Values estimated by a neural network for materials that may not exist (not simulated directly)

When the (0001) surface of Ca4PbO6 in R-3c is calculated with ML-DFT (r2SCAN), the ionization potential (IP) is 5.0 eV.
We ran ML-r2SCAN+rVV10 on the (112) surface of Mn2SBr2 in I-4m2 and found that its ionization potential (IP) is 6.2 eV.
When the (311̄) face of As₄Se₄ in C2/c is calculated with ML-r2SCAN+rVV10, the ionization potential (IP) is 5.3 eV.
When the (210) face of NaKSe in Pnma is calculated with ML-r2SCAN+rVV10, the ionization potential (IP) is 4.2 eV.
When the (102̄) face of Ga₂BaAs₂ in P2/m is calculated with ML-DFT (r2SCAN), the ionization potential (IP) is 3.3 eV.
We ran ML-r2SCAN+U+rVV10 on the (001) surface of Ag2O in P21/c and found that its ionization potential (IP) is 5.5 eV.
When the (102) surface of Ag2InGaTe4 in I-4 is calculated with ML-DFT (r2SCAN), the ionization potential (IP) is 5.3 eV.
When the (111) face of In₂Er₂Li₂TeO₁₀ in P2₁ is calculated with ML-DFT (r2SCAN) (remark: 4f levels left out), the ionization potential (IP) is 6.1 eV.
When the (001) face of HgHo₂O₄ in C2/m is calculated with ML-DFT (r2SCAN) (remark: 4f levels left out), the ionization potential (IP) is 6.5 eV.
When the (010) surface of Mg2InSbN4 in Pmn21 is calculated with ML-DFT (r2SCAN), the ionization potential (IP) is 5.1 eV.
When the (102) face of Ir₄Cu₄BiBa₇O₂₄ in P4̄ is calculated with ML-r2SCAN+U, the ionization potential (IP) is 4.7 eV.
We ran ML-r2SCAN+rVV10 on the (100) face of Bi₂Ba₃S₇ in C2/m and found that its ionization potential (IP) is 4.9 eV.
When the (011) face of Al₄SiO₄ in Pnma is calculated with ML-DFT (r2SCAN), the ionization potential (IP) is 5.0 eV.
We ran ML-r2SCAN+U on the (101̄0) face of Mo₇Br₃O₁₆ in P6₃ and found that its ionization potential (IP) is 6.1 eV.
We ran ML-DFT (r2SCAN) on the (101) face of Li₆Rb₅B₁₁O₂₂ in C2 and found that its ionization potential (IP) is 4.6 eV.
We ran ML-r2SCAN+rVV10 on the (010) face of NbYO₄ in C2/c and found that its ionization potential (IP) is 7.8 eV.